Estimated by a model fitted to DFT

| compound | space group | system | functional | migration barrier [eV] |
|---|---|---|---|---|
| HfO2 | Pca21 | Bi migration by the interstitial mechanism, polar orthorhombic, charge +1 | ML-HSE06 | 1.6 |